Properties predicted by machine learning.

ML-r²SCAN predicts that scandium nickel indium sulfide (Sc<sub>3</sub>NiInS<sub>7</sub>) (space group P6<sub>3</sub>) has a bulk modulus B<sub>0</sub> of 65 GPa.